Surrogate-model predictions

P-6m2 LiPd(10-11) on P63/mmc Be(0001)
functional: ML-estimated r2SCAN+rVV10
work of separation: 2.86 J/m²